Surrogate-model predictions for known or invented materials (not simulated directly)

Calculations on Ba3Cr2MoO9 (space group P63/mmc) with ML-r2SCAN+U yield an estimated band gap volume deformation potential of 2.8 eV. Calculations on Lu3La13O24 (space group P1) with ML-r2SCAN yield an estimated band gap volume deformation potential of -1.4 eV. With ML-r2SCAN+U, we obtain for Mn4VNi3F16 (space group R3m) an estimated band gap volume deformation potential of 1.1 eV. Calculations on Ag2HfO3 (space group C2/m) with ML-r2SCAN+rVV10 yield an estimated band gap volume deformation potential of -0.3 eV. Calculations on Sr2ScTlTe5 (space group Cmc21) with ML-r2SCAN+rVV10 yield an estimated band gap volume deformation potential of 0.6 eV. Calculations on LiCaGaF6 (space group P321) with ML-r2SCAN yield an estimated band gap volume deformation potential of -4.7 eV. With ML-r2SCAN+U, we obtain for Mg15Ni16CrO32 (space group I4/mmm) an estimated band gap volume deformation potential of 0.8 eV. With ML-r2SCAN+U, we obtain for Li2BaS3O8 (space group P4332) an estimated band gap volume deformation potential of 0.0 eV. With ML-r2SCAN, we obtain for CsNO3 (space group Pnma) an estimated band gap volume deformation potential of 0.0 eV. Calculations on La2Ni2O5 (space group C2/c) with ML-r2SCAN+U yield an estimated band gap volume deformation potential of 1.5 eV. Calculations on Sr2GeTiO6 (space group P4mm) with ML-r2SCAN yield an estimated band gap volume deformation potential of -2.8 eV.